* Mg₂Si₅Hg₃Te₁₅ [No. 97]: ML-r2SCAN+rVV10 magnetization M 0.000 μB/atom
* La₁₂Ni₆Ag₂₂Ge₃ [No. 206]: ML-r2SCAN+rVV10 magnetization M 0.000 μB/atom
* MgHfCl₆ [No. 166]: ML-r²SCAN magnetization M 0.000 μB/atom
* Sr6YMg3Ge11Pd3 [P63mc]: ML-r²SCAN magnetization M 0.000 μB/atom